Output of a DFT surrogate for real and hypothetical materials:

rhenium(0001) in contact with dititanium nitride (101) (anti-rutile structure) / ML-r2SCAN+rVV10 (remark: this method failed a lab check) / work of separation: 3.7 J/m²